Estimated by a model fitted to DFT

P63/m Nb3Te4(10-10) on Pnma SrTa2O6(100) by ML-r²SCAN+rVV10 (remark: this method failed a lab check: work of separation) -> ideal work of separation (W_sep) 1.21 J m-2
film of lutetium(10-10) on magnesium germanium nitride (010) by ML-r²SCAN+rVV10 (remark: this method failed a lab check: work of separation) -> ideal work of separation (W_sep) 3.02 J m-2
P63mc AlN(10-10) on R-3 MnTiO3(10-14) by ML-r²SCAN+rVV10 -> ideal work of separation (W_sep) 2.05 J m-2
cerium(001) on a V-terminated vanadium diboride (0001) (aluminium diboride type) substrate by ML-r²SCAN+rVV10 (remark: this method has passed no lab check, and failed one on pairs that react) -> separation work 3.18 J m-2
Fd-3m ZrW2(110) on R3m NiS(11-20) by ML-r²SCAN+rVV10 -> ideal work of separation (W_sep) 4.21 J m-2
film of Ir₃Si₄(100) on barium ditelluride (101) by ML-r²SCAN+rVV10 (remark: this method failed a lab check: work of separation) -> ideal work of separation (W_sep) 1.56 J m-2
film of Ta₂AlC(0001) on digallium pentatelluride (101) by ML-r²SCAN+rVV10 (remark: this method failed a lab check: work of separation) -> ideal work of separation (W_sep) 3.07 J m-2
film of ruthenium aluminide (111) on hexagonal cadmium selenide (10-10) by ML-r²SCAN+rVV10 (remark: this method failed a lab check: work of separation) -> ideal work of separation (W_sep) 2.4 J m-2
Fm-3m ScSe(100) on Fm-3m Pt(100) by ML-r²SCAN+rVV10 -> ideal work of separation (W_sep) 3.59 J m-2
film of BaMg₂Bi₂(10-11) on Ca₃PN(100) by ML-r²SCAN+rVV10 -> ideal work of separation (W_sep) 1.06 J m-2
film of nickel monoaluminide (110) on Rb₂HgO₂(001) by ML-r²SCAN+rVV10 (remark: this method failed a lab check: work of separation) -> ideal work of separation (W_sep) 0.4 J m-2
R-3m HgIn(01-12) on Fm-3m HfN(100) by ML-r²SCAN+rVV10 -> ideal work of separation (W_sep) 1.58 J m-2
I4/mmm NbPd3(112) on Fdd2 PtF4(100) by ML-r²SCAN+rVV10 (remark: this method failed a lab check: work of separation) -> ideal work of separation (W_sep) 2.78 J m-2
P21/c XeF4(10-2) on Amm2 KNbO3(010) by ML-r²SCAN+rVV10 -> ideal work of separation (W_sep) 1.55 J m-2
film of dinickel boride (110) on iron platinum (101) by ML-r²SCAN+rVV10 -> ideal work of separation (W_sep) 3.59 J m-2
film of RbNdS₂(10-11) on barium peroxide (001) by ML-r²SCAN+rVV10 -> ideal work of separation (W_sep) 0.34 J m-2
Pm-3m ScPt(111) on Pnnm CrB4(100) by ML-r²SCAN+rVV10 -> ideal work of separation (W_sep) 3.82 J m-2
film of dinickel germanide (100) on silver(100) by ML-r²SCAN+rVV10 -> ideal work of separation (W_sep) 2.1 J m-2
Fm-3m Ir(100) on Cmcm ZrSi2(021) by ML-r²SCAN+rVV10 -> ideal work of separation (W_sep) 5.14 J m-2
P-6m2 TaN(10-10) on Fm-3m YSe(100) by ML-r²SCAN+rVV10 -> ideal work of separation (W_sep) 1.88 J m-2
Tl(0001) on Ta-ended Ta2AlC(0001) (211 MAX structure) by ML-r²SCAN+rVV10 (remark: this method has passed no lab check, and failed one on pairs that react) -> separation work 2.17 J m-2
Pnma NiSi(111) on Pm-3m PrHg(100) by ML-r²SCAN+rVV10 -> ideal work of separation (W_sep) 3.19 J m-2
tin(100) on a Mo-terminated trimolybdenum silicide (001) (A15 type) substrate by ML-r²SCAN+rVV10 (remark: this method has passed no lab check, and failed one on pairs that react) -> separation work 2.62 J m-2
Fm-3m TaC(100) on P-6m2 GaSe(0001) by ML-r²SCAN+rVV10 (remark: this method failed a lab check: work of separation) -> ideal work of separation (W_sep) 0.59 J m-2
film of palladium silicide (10-10) on beryllium selenide (111)A by ML-r²SCAN+rVV10 (remark: this method failed a lab check: work of separation) -> ideal work of separation (W_sep) 1.21 J m-2
Fm-3m Al(100) on Fm-3m Pd(110) by ML-r²SCAN+rVV10 -> ideal work of separation (W_sep) 4.6 J m-2
film of nickel monoaluminide (111) on Ba₂BiSbO₆(0001) by ML-r²SCAN+rVV10 (remark: this method failed a lab check: work of separation) -> ideal work of separation (W_sep) 1.16 J m-2
film of cadmium(0001) on IrGe(011) by ML-r²SCAN+rVV10 -> ideal work of separation (W_sep) 1.65 J m-2
Im-3m Mo(110) on R32 Ni3Se2(10-11) by ML-r²SCAN+rVV10 -> ideal work of separation (W_sep) 2.81 J m-2
film of TaNi₃(100) on sodium arsenide (0001) by ML-r²SCAN+rVV10 (remark: this method failed a lab check: work of separation) -> ideal work of separation (W_sep) 1.19 J m-2
film of TaNi₃(100) on 1T'-MoTe₂(001) by ML-r²SCAN+rVV10 -> ideal work of separation (W_sep) 1.63 J m-2
film of silver(111) on iridium oxide (100) by ML-r²SCAN+rVV10 -> ideal work of separation (W_sep) 1.53 J m-2